Estimates for ideal, clean interfaces

Formula, Method, Remark, Work of separation [J/m²]
cubic Ir(111)/cubic SrZrO3(110) interface, estimated r2SCAN+rVV10, this method failed a lab check: work of separation, 1.63
hexagonal LaCu2(0001)/hexagonal ZnO(0001)A interface, estimated r2SCAN+rVV10, this method failed a lab check: work of separation, 3.36
P63/mmc Cd(0001) on Fm-3m Co(110), estimated r2SCAN+rVV10, -, 2.38
orthorhombic Ir2Si(001)/body-centered cubic Na(111) interface, estimated r2SCAN+rVV10, -, 1.85
cubic LaPb3(111)/cubic RuAl(111) interface, estimated r2SCAN+rVV10, -, 3.05
monoclinic TaAs2(20-1)/β-Mn-type Mo3Al2C(100) interface, estimated r2SCAN+rVV10, -, 2.87
Pd(001)/PdSi(111), estimated r2SCAN+rVV10, "this method has passed no lab check, and failed one on pairs that react", 4.05
orthorhombic Bi2TeO6(010)/orthorhombic Sb2S3(100) interface, estimated r2SCAN+rVV10, -, 0.45